# Values estimated by a neural network (not calculations)

ML-HSE run on N₄TaZr₃ (P4/mmm) finished: estimated band gap = 0.00 eV
ML-HSE run on Ba₂F₁₈Mg₇ (P1̄) finished: estimated band gap = 9.39 eV
ML-HSE run on K₃Li₄Lu₇O₁₆Sn (R3m) finished: estimated band gap = 4.52 eV
ML-HSE run on Br₄CaTl₂ (Pbam) finished: estimated band gap = 3.75 eV
ML-HSE run on Eu₄F₂La₁₂NO₂₀P (P2/m) finished: estimated band gap = 1.68 eV
ML-DD-r2SCANH with spin-orbit coupling run on HfMo2O8 (R-3) finished: estimated band gap = 6.11 eV
ML-HSE run on H₆KPbRh (F4̄3m) finished: estimated band gap = 2.80 eV
ML-HSE run on Ir₂Mn₂O₂Se₇Zn₃ (P2/m) finished: estimated band gap = 0.41 eV
ML-HSE run on Ag₂K₂PuS₄ (C2/m) finished: estimated band gap = 1.08 eV
ML-HSE run on Ge₃MnO₁₂Ti₂ (P4₂/mnm) finished: estimated band gap = 2.64 eV
ML-HSE run on Ga₂Se₂SnSrTe₃ (C2/c) finished: estimated band gap = 1.51 eV
ML-HSE run on NaNdO₅RbTa (P4/nmm) (remark: 4f levels left out) finished: estimated band gap = 5.12 eV